Machine-learning estimates, not calculations

4H-SiC (space group P63mc), Cl_C-S_C pair | estimated HSE06 | association energy for Cl_C(0) + S_C(+1) → Cl_C–S_C(+1) 0.85 eV
monoclinic HfO2, Lu occupying one Hf site in the first coordination shell of an extra Ni atom between lattice sites | ML-estimated HSE06 | pair binding energy at total charge +2 0.94 eV